Approximate values from a learned model for real and hypothetical materials:

With ML-r²SCAN, we obtain for a-Se-Ge-Te (18 at.% Ge and 10 at.% Te, balance Se) (remark: a learned potential made the glass) a static relative permittivity ε_r of 9.7. Calculations on amorphous Ga34As7Se59 with ML-r²SCAN (remark: a learned potential made the glass) yield a static relative permittivity ε_r of 11.5. With ML-r²SCAN, we obtain for amorphous Ge50As22Se28 (remark: a learned potential made the glass) a static relative permittivity ε_r of 20.7. With ML-r²SCAN, we obtain for amorphous Ge13Se71Te16 (remark: a learned potential made the glass) a static relative permittivity ε_r of 11.7.